Machine-learning estimates, not calculations

Compound	Method	Remark	Result
Cu2SnTe3 (121) (Imm2) on top of silver indium selenide (101) (I-42d)	estimated r²SCAN+rVV10	this method failed a lab check: work of separation	work per unit area to separate the interface into two free surfaces 0.6 J m⁻²
Pmn21 TaIrTe4(001) on Fm-3m Ag(111)	estimated r²SCAN+rVV10	-	work per unit area to separate the interface into two free surfaces 0.9 J m⁻²
I4/mmm Ba2ZnN2(101) on P42/mnm ZnF2(110)	estimated r²SCAN+rVV10	-	work per unit area to separate the interface into two free surfaces 0.7 J m⁻²
strontium (111)/B-terminated tantalum diboride (0001) (aluminium diboride type) interface	estimated r²SCAN+rVV10	this method has passed no lab check, and failed one on pairs that react	reversible work per unit area to separate the interface into two free surfaces 2.6 J m⁻²
YCu5 (10-10) (P6/mmm) on top of scandium monosilicide (111) (Cmcm)	estimated r²SCAN+rVV10	-	work per unit area to separate the interface into two free surfaces 2.6 J m⁻²
Fd-3m Fe3O4(110) on Fd-3m ZnRh2O4(110)	estimated r²SCAN+rVV10	this method failed a lab check: work of separation	work per unit area to separate the interface into two free surfaces 2.5 J m⁻²
ruthenium aluminide (100) (Pm-3m) on top of TiTc (111) (Pm-3m)	estimated r²SCAN+rVV10	-	work per unit area to separate the interface into two free surfaces 5.8 J m⁻²
Nb2Se3 (10-1) (P2_1/m) on top of cadmium sulfide (11-20) (P6_3mc)	estimated r²SCAN+rVV10	this method failed a lab check: work of separation	work per unit area to separate the interface into two free surfaces 0.4 J m⁻²
ditungsten boride (101) (I4/mcm) on top of SrGa4 (103) (I4/mmm)	estimated r²SCAN+rVV10	-	work per unit area to separate the interface into two free surfaces 3.1 J m⁻²
Fm-3m TiC(100) on C2/m HgCdO2(11-1)	estimated r²SCAN+rVV10	this method failed a lab check: work of separation	work per unit area to separate the interface into two free surfaces 1.2 J m⁻²
TmAu (100) (Pm-3m) on top of copper (100) (Fm-3m)	estimated r²SCAN+rVV10	-	work per unit area to separate the interface into two free surfaces 3.1 J m⁻²
tungsten carbide (11-20) (P-6m2) on top of ZnPtF6 (01-12) (R-3)	estimated r²SCAN+rVV10	this method failed a lab check: work of separation	work per unit area to separate the interface into two free surfaces 3.5 J m⁻²
Im-3m Cs(110) on Fm-3m Pt(111)	estimated r²SCAN+rVV10	-	work per unit area to separate the interface into two free surfaces 1.6 J m⁻²
lead titanate (110) (Pm-3m) on top of bismuth metasilicate (100) (Cmc2_1)	estimated r²SCAN+rVV10	-	work per unit area to separate the interface into two free surfaces 1.7 J m⁻²
Fm-3m Pb(111) on R-3m CdCl2(0001)	estimated r²SCAN+rVV10	this method failed a lab check: work of separation	work per unit area to separate the interface into two free surfaces 0.2 J m⁻²
lithium telluride (110) (Fm-3m) on top of silver oxide (110) (Pn-3m)	estimated r²SCAN+rVV10	-	work per unit area to separate the interface into two free surfaces 1.2 J m⁻²
tantalum hemicarbide (01-11) (P-3m1) on top of cadmium sulfide (100) (F-43m)	estimated r²SCAN+rVV10	this method failed a lab check: work of separation	work per unit area to separate the interface into two free surfaces 2.4 J m⁻²
LuRh2 (110) (Fd-3m) on top of yttrium orthoaluminate (100) (Pnma)	estimated r²SCAN+rVV10	this method failed a lab check: work of separation	work per unit area to separate the interface into two free surfaces 2.2 J m⁻²
lanthanum phosphide (100) (Fm-3m) on top of cadmium diphosphide (100) (Pna2_1)	estimated r²SCAN+rVV10	-	work per unit area to separate the interface into two free surfaces 0.7 J m⁻²
germanium telluride (100) (Fm-3m) on top of barium oxide (100) (Fm-3m)	estimated r²SCAN+rVV10	-	work per unit area to separate the interface into two free surfaces 0.6 J m⁻²
Pd2B (101) (Pnnm) on top of CaNb2O4 (010) (Pbcm)	estimated r²SCAN+rVV10	this method failed a lab check: work of separation	work per unit area to separate the interface into two free surfaces 1.6 J m⁻²
scandium diboride (0001) (P6/mmm) on top of platinum ditelluride (0001) (P-3m1)	estimated r²SCAN+rVV10	-	work per unit area to separate the interface into two free surfaces 2 J m⁻²
lanthanum (001)/calcium oxide (001) (rock salt type) interface	estimated r²SCAN+rVV10	this method failed a lab check: a work of adhesion's change between two substrates	reversible work per unit area to separate the interface into two free surfaces 0.7 J m⁻²
divanadium carbide (010) (Pbcn) on top of copper indium sulfide (101) (I-42d)	estimated r²SCAN+rVV10	this method failed a lab check: work of separation	work per unit area to separate the interface into two free surfaces 2.7 J m⁻²
P63/mmc Ti3SiC2(0001) on P6322 Ni3N(0001)	estimated r²SCAN+rVV10	-	work per unit area to separate the interface into two free surfaces 5.7 J m⁻²
I4/mmm MoSi2(110) on P-6m2 WC(10-11)	estimated r²SCAN+rVV10	-	work per unit area to separate the interface into two free surfaces 4.5 J m⁻²
zinc silicon arsenide (110) (I-42d) on top of RbTbSe2 (10-11) (R-3m)	estimated r²SCAN+rVV10	-	work per unit area to separate the interface into two free surfaces 0.3 J m⁻²
nickel (001)/barium tungstate (101) (scheelite type) interface	estimated r²SCAN+rVV10	this method failed a lab check: a work of adhesion's change between two substrates	reversible work per unit area to separate the interface into two free surfaces 0.9 J m⁻²
pentatitanium trisilicide (10-10) (P6_3/mcm) on top of Mn5Ge3 (10-10) (P6_3/mcm)	estimated r²SCAN+rVV10	-	work per unit area to separate the interface into two free surfaces 4 J m⁻²
aluminum (111)/strontium molybdate (001) (scheelite type) interface	estimated r²SCAN+rVV10	this method failed a lab check: a work of adhesion's change between two substrates	reversible work per unit area to separate the interface into two free surfaces 0.7 J m⁻²
Cu2SnTe3 (010) (Imm2) on top of diniobium carbide (011) (Pnma)	estimated r²SCAN+rVV10	-	work per unit area to separate the interface into two free surfaces 1.9 J m⁻²
nickel disilicide (110) (Fm-3m) on top of titanium aluminide (110) (P4/mmm)	estimated r²SCAN+rVV10	-	work per unit area to separate the interface into two free surfaces 3 J m⁻²